# Output of a DFT surrogate

When the interface of In0.75Ga0.25As0.625Sb0.375 with In0.0625Al0.375Ga0.5625As0.1875Sb0.8125 on a (001) InAs0.8125Sb0.1875 substrate is calculated with ML-HSE06 + spin-orbit coupling (remark: this method failed a lab check), the electron barrier from the first layer into the second is 0.80 eV.
We ran ML-HSE06 + spin-orbit coupling on the interface of InAsSb (Sb content 6.25%) with In0.75Al0.25As0.8125Sb0.1875 on a (001) InAs substrate (remark: this method failed a lab check) and found that its electron barrier from the first layer into the second is 0.35 eV.
When the interface of Ge with GaAsP (P content 43.75%) on a (001) Si0.5Ge0.5 substrate is calculated with ML-HSE06 + spin-orbit coupling (remark: this method failed a lab check), the electron barrier from the first layer into the second is 0.16 eV.
We ran ML-HSE06 + spin-orbit coupling on In0.75Ga0.25As/AlAs0.0625P0.9375 on In0.375Ga0.625As(110) (remark: this method failed a lab check) and found that its electron barrier from the first layer into the second is 0.39 eV.
We ran ML-HSE06 + spin-orbit coupling on Al0.8125Ga0.1875P0.375Sb0.625/In0.25Al0.75As0.5P0.5 on GaAs(001) (remark: this method failed a lab check) and found that its electron barrier from the first layer into the second is 0.04 eV.
When the interface of AlAs with In0.5625Al0.4375As0.3125P0.6875 on a (110) GaAs substrate is calculated with ML-HSE06 + spin-orbit coupling (remark: this method failed a lab check), the electron barrier from the first layer into the second is 0.04 eV.
When the interface of CdZnO (Cd content 12.5%) with GaN on a (0001) AlN substrate is calculated with ML-HSE06 + spin-orbit coupling (remark: this method failed a lab check), the electron barrier from the first layer into the second is 0.74 eV.
We ran ML-HSE06 + spin-orbit coupling on Hg0.125Cd0.875S/In0.5Ga0.5As0.75Sb0.25 on GaAs(110) (remark: this method failed a lab check) and found that its electron barrier from the first layer into the second is 0.36 eV.